sodium sulfide (110)/thallium hexachloroplatinate (111) junction
functional: ML-r2SCAN+rVV10
minimum atom–atom distance between film and substrate: 2.7 Å